# Surrogate-model predictions (not first-principles results)

Q: What does ML-r2SCAN+rVV10 give for PbNaGaBr₆ in P-31c, no. 163?
A: The c-axis electron effective mass is 0.85 m_0.

Q: What does ML-DFT (r2SCAN) give for Ca₃Ti₂NiC₆ in P-1, no. 2?
A: The FM stabilisation energy against the most favourable competing order is -2 meV per magnetic atom.

Q: What does ML-hybrid DFT (HSE06) give for Ba2MnSi2O7Br in P4bm?
A: The maximum atomic magnetic moment μ_max is 3.33 Bohr magnetons.

Task: estimate the ML-r2SCAN+U+rVV10 result for Ge₆As₁₃Cl₂Ta₂NO₁₁ in Cc, no. 9.
Answer: net spin moment 0.000 μB per atom